These calculated values have been blurred a little, so none is exact

monoclinic hafnium oxide (No. 14), (N_O–N_O) defect complex / approximate HSE06 / binding energy of the complex (neutral defects, energy released on pairing): 1.36 eV
m-zirconia, (La_Zr–F_O) defect complex / approximate HSE06 (remark: the host may rearrange around F_O–La_Zr(+2)) / (2+/1+) defect level above the top of the valence band: 0.18 eV